At the ML-DFT-HSE06 level, BaIn2Se4 (I-4) shows a predicted Eg (direct) of 2.68 eV.
According to ML-DFT-HSE06, rhombohedral MgHfW₃O₁₂ (R-3, rhombohedral) has a predicted Eg (direct) of 6.01 eV.
According to ML-r²SCAN+rVV10, triclinic Ac₃TaO₇ (P-1, triclinic) has a predicted Eg (direct) of 4.10 eV.
At the ML-DFT-r2SCAN level, triclinic Na₂NbSi₆O₁₅ (P-1, triclinic) shows a predicted Eg (direct) of 0.92 eV.
At the ML-r²SCAN+rVV10 level, orthorhombic BaGa₂Se₄ (Cccm, orthorhombic) shows a predicted Eg (direct) of 2.45 eV.
According to ML-DFT-HSE06, orthorhombic BaZn(SeO₃)₂ (Pnma, orthorhombic) has a predicted Eg (direct) of 5.57 eV.
According to ML-DFT-HSE06, triclinic Ba₅Ta₂Sb₂O₁₅ (P1, triclinic) has a predicted Eg (direct) of 4.90 eV.
At the ML-DFT-HSE06 level, orthorhombic BaAg₄Te₃ (Cmcm, orthorhombic) shows a predicted Eg (direct) of 0.76 eV.
At the ML-DFT-r2SCAN level, K2CaCr2O8 (R-3m) shows a predicted Eg (direct) of 3.16 eV.
At the ML-DFT-HSE06 level, monoclinic HgYO₂ (P2/m, monoclinic) shows a predicted Eg (direct) of 2.82 eV.
At the ML-DFT-HSE06 level, orthorhombic Ra₄Mn₃O₁₀ (Cmce, orthorhombic) shows a predicted Eg (direct) of 3.70 eV.
According to ML-DFT-HSE06, Rb2Ga2O(BO3)2 (P321) has a predicted Eg (direct) of 5.66 eV.
According to ML-r²SCAN+rVV10, monoclinic K₃Ca₂NpSe₆ (C2/m, monoclinic) has a predicted Eg (direct) of 0.78 eV.
According to ML-DFT-HSE06, monoclinic KZnAsTe₃ (P2₁/m, monoclinic) has a predicted Eg (direct) of 1.39 eV.
At the ML-DFT-HSE06 level, triclinic CuFr₂S₃I (P1, triclinic) shows a predicted Eg (direct) of 2.60 eV.
At the ML-DFT-HSE06 level, tetragonal NaSrBiWO₆ (P4₂/nnm, tetragonal) shows a predicted Eg (direct) of 3.13 eV.
According to ML-r²SCAN+rVV10, Cs2RbAg2GaO4 (P21/c) has a predicted Eg (direct) of 2.56 eV.
According to ML-DFT-HSE06, monoclinic Sb₂CrO₄(TeO₃) (P2₁/c, monoclinic) has a predicted Eg (direct) of 2.84 eV.
At the ML-r²SCAN+rVV10 level, orthorhombic SrGe₂TaN₅ (P2₁2₁2₁, orthorhombic) shows a predicted Eg (direct) of 2.83 eV.
At the ML-DFT-HSE06 level, Cs2MnCl5 (I4mm) shows a predicted Eg (direct) of 2.18 eV.
At the ML-r²SCAN+rVV10 level, monoclinic diphosphorus trisulfide (P₂S₃) (P2/c, monoclinic) shows a predicted Eg (direct) of 2.45 eV.
According to ML-HSE06+D3, K4In2Se5 (P31m) has a predicted Eg (direct) of 2.26 eV.
At the ML-DFT-PBEsol level, orthorhombic Ca₂La₂O₅ (Cmce, orthorhombic) shows a predicted Eg (direct) of 3.42 eV.
At the ML-r²SCAN+rVV10 level, YTaSe4 (C2/m) shows a predicted Eg (direct) of 0.30 eV.
According to ML-r²SCAN+U, NbMoO5 (Cm) has a predicted Eg (direct) of 1.37 eV.
According to ML-r²SCAN+U, orthorhombic Ba₂Co₃BiRh₂O₁₁ (Pnma, orthorhombic) has a predicted Eg (direct) of 0.79 eV.
According to ML-DFT-r2SCAN, tetragonal Li₂YAlS₄ (I-42m, tetragonal) has a predicted Eg (direct) of 2.82 eV.
At the ML-HSE06+D3 level, monoclinic VSeCl (C2/m, monoclinic) shows a predicted Eg (direct) of 1.67 eV.
At the ML-r²SCAN+U level, monoclinic CoLuMnCuO₆ (P2₁, monoclinic) shows a predicted Eg (direct) of 1.02 eV.
At the ML-DFT-HSE06 level, orthorhombic NaMoSbO₆ (Ima2, orthorhombic) shows a predicted Eg (direct) of 3.91 eV.
At the ML-r²SCAN+rVV10 level, triclinic C₁₄H₆Cl₂O₄ (P-1, triclinic) shows a predicted Eg (direct) of 2.62 eV.
According to ML-DFT-HSE06, orthorhombic K₂LiSb₃O₉ (Pnn2, orthorhombic) has a predicted Eg (direct) of 3.45 eV.